A fitted model's guesses for real and hypothetical materials (not first-principles results).

ML-r2SCAN meta-GGA run on FeMg2 in #227 finished: fraction of daylight transmitted by a 10-nm-thick film = 22.6 %
ML-r2SCAN meta-GGA run on BiAu6Al in I4/mmm finished: fraction of daylight transmitted by a 10-nm-thick film = 22.9 %